film of tetragonal Nb5Se4(110) on cubic CdS(100) | ML-r2SCAN+rVV10 (remark: this method failed a lab check) | work of separation: 0.8 J/m²
film of monoclinic MoO2(010) on cubic Ge(111) | ML-r2SCAN+rVV10 (remark: this method failed a lab check) | work of separation: 1.4 J/m²
orthorhombic PbKSb (Pnma), (001) facet | ML-r2SCAN+rVV10 | ionization potential: 3.2 eV
monoclinic ScAgCaS3 (P21/m), zirconium dopant on a scandium site (ZrSc) | ML-r2SCAN with HSE06 band edges (remark: further charges may be stable) | transition level above valence band (+1/0): 1.4 eV
SrAc2O3S (R3m) | ML-DFT (r2SCAN) | electronic permittivity by r2SCAN: 4.3
fcc Cu, dilute Ag impurity | ML-DFT (r2SCAN) | heat of solution from its element: 0.6 eV
monoclinic C9H12N2O4 (P21) | ML-r2SCAN+rVV10 | shear modulus: 7 GPa
Sn(100) on Ti2N(111) (anti-rutile structure) | ML-r2SCAN+rVV10 (remark: this method failed a lab check) | work of separation: 1.9 J/m²
orthorhombic AlNaK2As2 (Ibam) | ML-r2SCANh | electronic permittivity: 5.5
monoclinic Pd2Tl2SrS7 (P21), sulfur-on-thallium antisite (STl) | ML-hybrid DFT (HSE06) (remark: further charges may be stable) | transition level above valence band (+1/0): 0.8 eV
rhombohedral ZrY2CaO6 (R3), niobium dopant on a zirconium site (NbZr) | ML-r2SCAN with HSE06 band edges (remark: further charges may be stable) | transition level above valence band (+1/0): 4.4 eV
Ca2In on top of SiGe(100) | ML-r2SCAN with HSE06 band edges (remark: this method failed a lab check) | electron barrier: 0.4 eV
hexagonal RuCoTa (P63/mmc), (0001) facet | ML-DFT (r2SCAN) | surface energy: 2.7 J/m²
orthorhombic ZnMgS2 (Pmc21) | ML-hybrid DFT (HSE06) | electronic permittivity: 4.4
amorphous SiO2/HfO2 stack with a layer of gallium oxide at a cation areal density of 3.6×10¹⁴ cm⁻² | ML-DFT (r2SCAN) (remark: a learned potential made the glass; this method failed a lab check; the HfO2 is largely crystalline) | threshold shift: 0.13 V
orthorhombic Mg3Cd2SiSnSb2As4 (Imm2), vanadium dopant on a cadmium site | an ML model of the study of a defect (r2SCAN, against HSE06's band edges) (remark: further charges may be stable) | defect's formation energy in mid-gap, under the growth that favours it: 1.5 eV
Ba0.5Pb0.5Zr0.5Sn0.5O3/BaZrO3 (substrate: BaSnO3(001)) | an ML model of a dielectric-dependent hybrid + SOC (remark: this method failed a lab check) | hole barrier from the first layer into the second: 0.6 eV
orthorhombic NbSc2N3 (Pnma) | ML-DFT (r2SCAN) | bulk modulus: 254 GPa
hexagonal Bi2Si3O9 (P63/m), gold dopant on a silicon site (AuSi), in the growth limit that most favours this defect | ML-r2SCAN with HSE06 band edges (remark: further charges may be stable) | formation energy with Fermi level in mid gap: 3.1 eV
Si9O17 (P31), interstitial O | ML-r2SCAN with HSE06 band edges (remark: further charges may be stable) | transition level above valence band (+1/0): 0.5 eV
Mo3S4 on top of ZnO(0001) | ML-DFT (r2SCAN) | interface energy: 1.1 J/m²
CuZn(110) on LiF(001) | ML-r2SCAN+rVV10 (remark: this method failed a lab check) | work of separation: 0.3 J/m²
orthorhombic AlNaFr2As2 (Ibam), at T = 300 K | ML-r2SCAN+rVV10 | isotopically pure lattice thermal conductivity: 1.5 W/(m K)
monoclinic V4TmSr2O12 (C2/m) | ML-r2SCAN+U | mean electron effective mass: 5 electron masses
Au3Cu/Al2O3 interface | ML-DFT (r2SCAN) (remark: a learned potential made the glass; this method failed a lab check) | effective work function: 4.8 eV
CaY2Ni9 (R-3m), (0001) surface | ML-DFT (PBEsol) | work function: 3.0 eV
tetragonal B8Te (I4/mmm) | ML-DFT (r2SCAN) | estimated band gap: 1.7 eV
triclinic NaCa4GdInAlB6O18 (P1) | ML-DFT (r2SCAN) | bulk modulus: 111 GPa
hexagonal Pd2Ge(10-10) contact to monoclinic ZrS3(001) | ML-r2SCAN+rVV10 with HSE06 band edges (remark: this method failed a lab check) | electron barrier: 0.3 eV
GaB2N3 (Cm), N vacancy, in the growth that favours it most | ML-r2SCAN with HSE06 band edges (remark: further charges may be stable) | formation energy with Fermi level in mid gap: 2.2 eV
triclinic Cd10ZnTe3Se6S2 (P-1) | ML-hybrid DFT (HSE06) | estimated band gap: 1.4 eV
tetragonal KGe2Cl5 (I4/mcm) | ML-r2SCAN+rVV10 | hole mass: 2.9 m_e